# Values estimated by a neural network

[ML-r²SCAN] SnIn₂S₄ in #25: pressure derivative of the band gap = -34 meV/GPa
[ML-r²SCAN+rVV10] Ag₂SrSiSe₃Te in #1: pressure derivative of the band gap = -57 meV/GPa
[ML-r²SCAN+rVV10] Ba₁₆H₂₀MnN₆O₈ in #1: pressure derivative of the band gap = -39 meV/GPa
[ML-r²SCAN+rVV10] Au₅Ce₂La₃Cl₃₀ in #2: pressure derivative of the band gap = -49 meV/GPa
[ML-r²SCAN] As2VO7F in Cmmm: pressure derivative of the band gap = 15 meV/GPa
[ML-r²SCAN] SnCoCu₂Se₂S₂ in #5: pressure derivative of the band gap = 10 meV/GPa
[ML-r²SCAN+U] MnTiNiO₆ in #102: pressure derivative of the band gap = 13 meV/GPa
[ML-r²SCAN+rVV10] Si19H24As4Cl2 in P1: pressure derivative of the band gap = -124 meV/GPa